ML estimates for materials that may not exist (not simulated directly):

ML-r2SCAN+rVV10 predicts that single-layer WSe2 supported on TaN(100) has a work of separation without relaxation of 1.13 J/m2. an ML model of a learned potential gives glassy Si-Sc-Ta-O-N (cation ratio Si:Sc:Ta = 53:35:12, N/(N+O) = 0.35) a ρ_mass of 3.87 g/cm3. ML-r2SCAN+rVV10 predicts that Pr3Tb3Sc2Br6 (space group Fmmm) has a G-modulus of 20.9 GPa. ML-r²SCAN predicts that PSe2 (space group C2) has an ε∞ of 7.66. ML-r²SCAN predicts that ZnP3O8 (space group C2/m, no. 12) has a predicted energy gap of 5.08 eV. ML-r2SCAN with HSE06 band edges predicts that Pd3B on N-terminated diamond(110) (remark: this method failed a lab check) has an n-type Schottky barrier of 2.18 eV. ML-r²SCAN gives Ti4La6Sr3BrN13 (space group Pm, no. 6) (remark: without LO-TO splitting) a maximum zone-center phonon frequency (no LO-TO splitting) of 773 cm⁻¹. ML-r²SCAN gives W2PdV3CaO14 (space group P312, no. 149) (remark: without LO-TO splitting) a maximum zone-center phonon frequency (no LO-TO splitting) of 891 cm⁻¹. ML-r2SCAN+rVV10 with HSE06 band edges predicts that single-layer WSi2N4 supported on Td-WTe2 (remark: this method failed a lab check) has an n-type Schottky barrier of 1.58 eV. ML-HSE predicts that amorphous Ge39Si17Se44 (remark: a learned potential made the glass) has a predicted bandgap without tail states of 1.81 eV. ML-r²SCAN gives Ir3Nb (space group P6_3/mmc, no. 194) a bulk modulus K of 340 GPa. ML-r2SCAN+D4 predicts that Bi3Hg2La5Sb2 (space group I4/mmm, no. 139) has a G-modulus of 27.8 GPa.